ML estimates for materials that may not exist (not simulated directly).

compound & symmetry & method & atomic volume [Å³/atom] \\
\hline
Ba3AuAg3 & C2/m, monoclinic & ML-r2SCAN & 33.5 \\